Surrogate-model predictions

- Fm-3m Fe3Al(100) on Cmcm VB(010): surrogate r²SCAN+rVV10 ideal work of separation 5.66 J m⁻²
- Ce(111)/ZrN(001) (rock salt type) interface: surrogate r²SCAN+rVV10 (remark: this method has passed no lab check, and failed one on pairs that react) ideal work of separation 2.39 J m⁻²
- InGaAs2(100) [zincblende (110)] on CuCrO2(1-102): surrogate r²SCAN+rVV10 ideal work of separation 0.7 J m⁻²
- P4132 Nb3Al2C(100) on I23 Bi12GeO20(100): surrogate r²SCAN+rVV10 (remark: this method failed a lab check: work of separation) ideal work of separation 2.36 J m⁻²
- Ti3AlN(110) on tetragonal BaTiO3(110): surrogate r²SCAN+rVV10 (remark: this method failed a lab check: work of separation) ideal work of separation 2.94 J m⁻²
- V(110)/LiGaO2(100) (β-NaFeO2 type) interface: surrogate r²SCAN+rVV10 (remark: this method failed a lab check: a work of adhesion's change between two substrates) ideal work of separation 2.8 J m⁻²
- Pm-3m NdZn(111) on P213 CoSi(100): surrogate r²SCAN+rVV10 ideal work of separation 2.93 J m⁻²
- Ti4O5(100) on AgBr(100): surrogate r²SCAN+rVV10 (remark: this method failed a lab check: work of separation) ideal work of separation 1.51 J m⁻²
- Pa-3 RuTe2(111) on P42/mnm FeGa3(111): surrogate r²SCAN+rVV10 ideal work of separation 1.98 J m⁻²
- Pt(110) on InSe(0001) (P6_3/mmc): surrogate r²SCAN+rVV10 (remark: this method failed a lab check: work of separation) ideal work of separation 1.27 J m⁻²
- P63/mmc Zr(0001) on Cccm SrGa2Te4(010): surrogate r²SCAN+rVV10 (remark: this method failed a lab check: work of separation) ideal work of separation 1.44 J m⁻²
- Ag(110) on BaAg5(0001): surrogate r²SCAN+rVV10 ideal work of separation 1.89 J m⁻²
- NbAs(001) on hexagonal Co(0001): surrogate r²SCAN+rVV10 ideal work of separation 4.3 J m⁻²
- Zr5Te4(100) on Mg2Si(111): surrogate r²SCAN+rVV10 (remark: this method failed a lab check: work of separation) ideal work of separation 0.39 J m⁻²
- Au(111) on LaOS(110): surrogate r²SCAN+rVV10 (remark: this method failed a lab check: work of separation) ideal work of separation 0.82 J m⁻²
- P63mc MoN(10-10) on Pm-3m CoAl(110): surrogate r²SCAN+rVV10 ideal work of separation 3.5 J m⁻²